Calculated results with some random noise added

1. ZrSiO4 in I41/amd, Mn migration by the interstitial mechanism, zircon-type, charge 0, unpaired electrons: 3: approximate r2SCAN diffusion barrier (along [0 0 1]) 0.06 eV
2. Y3Al5O12, Sn_int^+2, garnet: approximate r2SCAN migration enthalpy (in all three dimensions) 1.03 eV
3. cubic BN, Ca_B–V_B complex in charge state -4: approximate r2SCAN long-range migration barrier (in all three dimensions) 3.81 eV
4. SiC in F-43m, vacancy-mediated bismuth diffusion, 3C, on Si's site, paired with a vacancy of Si, charge -1, unpaired electrons: 2: approximate r2SCAN (remark: The final single points moved r2SCAN's barrier by +0.19 eV, so it depends on the k-points, or on which electronic state a run finds; At the lowest form or the saddle a carrier is only weakly bound, and spreads over much of the supercell; In HSE06 the form with 0 unpaired electrons is 0.09 eV lower, and its own barrier is 4.93 eV) migration barrier (in all three dimensions) 4.16 eV
5. zinc-blende GaP, Ru(i)^0, unpaired electrons: 2: approximate HSE06 diffusion barrier (in all three dimensions) 1.19 eV
6. YF3, H interstitial, q = -1, orthorhombic: approximate r2SCAN rate-limiting migration barrier (in all three dimensions) 0.41 eV
7. AlN, Pd on interstitial sites [0], wurtzite: approximate HSE06 migration energy (within the (0 0 1) plane) 1.42 eV
8. Si3N4 in P63/m, migration of interstitial platinum, β-phase, charge 0: approximate r2SCAN migration barrier (along [0 0 1]) 1.04 eV
9. zinc-blende AlAs, Br interstitial in the -1 charge state: approximate HSE06 migration barrier (in all three dimensions) 0.88 eV